Machine-learning estimates, not calculations

- indium gallium zinc oxide InGaZnO4 in P2/m, no. 10, Sr_Ga-H_i, an ordered alloy: ML-HSE (remark: shallow levels aren't counted) transition level above valence band (+1/0) 0.42 eV
- gallium nitride GaN, B_Ga-B_Ga: estimated HSE (remark: shallow levels aren't counted) transition level above valence band (+1/0) 0.6 eV
- quartz (SiO2) in P3221, no. 154, Hf_Si-S_O: ML-estimated HSE (remark: shallow levels aren't counted) transition level above valence band (+3/+2) 0.47 eV
- c-In2O3, Mo_In-Mo_In: ML-estimated HSE (remark: shallow levels aren't counted) transition level above valence band (+4/+3) 1.59 eV
- cubic Y2O3, Hf_Y-Na_Y: estimated HSE (remark: shallow levels aren't counted) transition level above valence band (-1/-2) 5.62 eV
- monoclinic HfO2, Hf_i-Li_i: ML-HSE (remark: shallow levels aren't counted) transition level above valence band (+2/+1) 4.46 eV
- cubic CaF2, P_F-V_Ca: ML-HSE (remark: shallow levels aren't counted) transition level above valence band (+3/+2) 2.33 eV
- rutile SnO2, B_Sn-N_O: surrogate HSE (remark: shallow levels aren't counted) transition level above valence band (+3/+2) 1.15 eV